Machine-learning estimates, not calculations

Ba3V2O8(0001) [R-3m] on Mg3Nb6O11(0001) [P-3m1] by ML-estimated r2SCAN+rVV10 -> W_sep 1.9 J/m^2
Fd-3m Pd13Te3(111) on P-3m1 BaMg2P2(0001) by ML-estimated r2SCAN+rVV10 (remark: this method failed a lab check: work of separation) -> W_sep 2.45 J/m^2
Al(001)/Pd2Si(11−21) interface by ML-estimated r2SCAN+rVV10 (remark: this method has passed no lab check, and failed one on pairs that react) -> W_sep 2.71 J/m^2
BaAg5(10-10) [P6/mmm] on CuS2(100) [Pa-3] by ML-estimated r2SCAN+rVV10 -> W_sep 1.84 J/m^2
Pb(100) [Fm-3m] on Cr3C2(001) [Pnma] by ML-estimated r2SCAN+rVV10 -> W_sep 2.12 J/m^2
P63/mcm Hf5Al3N(0001) on P-421m BaS3(100) by ML-estimated r2SCAN+rVV10 (remark: this method failed a lab check: work of separation) -> W_sep 3.86 J/m^2
B(01-12) [R-3m] on BaTiF6(01-12) [R-3m] by ML-estimated r2SCAN+rVV10 -> W_sep 1.42 J/m^2
Bi2O2Se(112) [I4/mmm] on MgBr2(0001) [P-3m1] by ML-estimated r2SCAN+rVV10 -> W_sep 0.25 J/m^2